# Output of a DFT surrogate for possibly hypothetical materials (not simulated directly)

formula & space group & case & theory & remark & result \\
\hline
K4MgP14 & #13 & - & ML-r2SCAN meta-GGA & - & electronic permittivity 4.84 \\
ScPd2Ga & I4/mmm & - & ML-r2SCAN meta-GGA & - & shear modulus 43.5 GPa \\
RbNaPoCl6 & #149 & - & ML-HSE06 hybrid DFT & - & predicted band gap 4.54 eV \\
amorphous Si0.42Al0.29Hf0.29O1.855 & - & - & ML-r2SCAN with HSE06's shift & a learned potential made the glass; this method failed a lab check & predicted Tauc gap 6.08 eV \\
Cs7Co4F15 & #14 & - & ML-r2SCAN+U & - & electron effective mass 35 m_e \\
TlAl3As4 & #31 & - & ML-r2SCAN+rVV10 & - & electron effective mass 0.219 m_e \\
TaWC(1 0 1) & #12 & - & ML-r2SCAN meta-GGA & - & surface energy 2.67 J/m2 \\
AgGaO2 (silver gallium oxide) & #11 & - & ML-r2SCAN meta-GGA & - & electronic permittivity by r2SCAN 5.46 \\
amorphous HfSiO4 covered by AlTa & - & - & ML-r2SCAN meta-GGA & a learned potential made the glass; this method failed a lab check & effective work function 4.00 eV \\
Ti6CN2 & #60 & - & ML-r2SCAN meta-GGA & - & bulk modulus 203 GPa \\
Tm2Zr3ZnWS12 & #1 & - & ML-r2SCAN+rVV10 & - & electron effective mass 1.81 m_e \\
BaF2(110)–Os(0001) interface & - & - & ML-r2SCAN+rVV10 with HSE06 band edges & - & electron barrier 3.91 eV \\
amorphous Si0.91Mg0.05Ba0.04O1.91 & - & - & ML-r2SCAN meta-GGA & a learned potential made the glass & formation energy -2.93 eV/atom \\
junction between Ga0.25Al0.75As and Ge0.75Si0.25 (substrate: Si0.75Ge0.25(110)) & - & - & ML-HSE06 + spin-orbit coupling & this method failed a lab check & hole barrier from the first layer into the second -0.80 eV \\
LiMg3AlTe5 & #21 & tellurium vacancy (V_Te) & ML-r2SCAN+rVV10 with HSE06 band edges & further charges may be stable & transition level above valence band (0/-1) 2.65 eV \\
CsBe5Cl11(1 1 -1) & #12 & from the bulk band edges & ML-r2SCAN+rVV10 & - & ionization potential 8.10 eV \\
Bi3SbTe6 & #166 & nitrogen dopant on a tellurium site (N_Te), at the allowed chemical potentials that minimize its formation energy & ML-r2SCAN+rVV10 with HSE06 band edges & further charges may be stable & formation energy with Fermi level in mid gap 3.17 eV \\
HgMgS2 & #62 & - & ML-r2SCAN+rVV10 & - & hole mass 1.07 m_e \\
ScNi/c-BN(001) Schottky junction & - & - & ML-r2SCAN with HSE06 band edges & this method failed a lab check & electron barrier 3.36 eV \\
SrLaMgTaO6 & #7 & samarium dopant on a lanthanum site (Sm_La), at the allowed chemical potentials that minimize its formation energy & ML-r2SCAN with HSE06 band edges & further charges may be stable & formation energy with Fermi level in mid gap 0.08 eV \\
RuAl(110) contact to KLuS2(10-14), lattice match 2 & - & - & ML-r2SCAN+rVV10 with HSE06 band edges & this method failed a lab check & electron barrier 1.03 eV \\
bcc lithium & - & isolated Al impurity & ML-r2SCAN meta-GGA & - & heat of solution from its element -0.11 eV \\
MnTi(SO4)2 & P21/m & at 300 K & ML-r2SCAN+U & - & isotopically pure lattice thermal conductivity 3.19 W/(m K) \\
junction between β-Ga1.75In0.25O3 and β-Al1.25In0.25Ga0.5O3 (substrate: β-AlIn0.5Ga0.5O3(010)) & - & - & an ML model of a dielectric-dependent hybrid + spin-orbit coupling & this method failed a lab check & hole barrier from the first layer into the second 0.11 eV \\
NaCaAs(1 1 2) & #129 & - & ML-r2SCAN+rVV10 & - & surface energy 0.68 J/m2 \\
Li5Ni3Mn2O10 & #2 & - & ML-r2SCAN+U & - & shear modulus 88 GPa \\
junction between Ge and Al0.0625Ga0.9375As0.6875P0.125Sb0.1875 (substrate: Si(001)) & - & - & ML-HSE06 + spin-orbit coupling & this method failed a lab check & hole barrier from the first layer into the second 0.38 eV \\
YRh/InGaAs2(110) Schottky junction & - & - & ML-r2SCAN with HSE06 band edges & this method failed a lab check & electron barrier -0.23 eV \\
Ta2VC2 & #166 & neutral carbon vacancy (Vac_C), under carbon-rich conditions & ML-r2SCAN meta-GGA & - & formation energy 1.60 eV \\
ScTaO4 & P2/c & Mg on Sc's site, in the growth that favours it most & ML-r2SCAN with HSE06 band edges & further charges may be stable & formation energy with Fermi level in mid gap -0.24 eV \\
monolayer MoS2 on Ru(0001) & - & - & ML-r2SCAN+rVV10 & - & unrelaxed work of separation 1.71 J/m² \\
NaSbTeO6 & C2/c & - & ML-r2SCAN meta-GGA & - & formation energy -1.45 eV/atom \\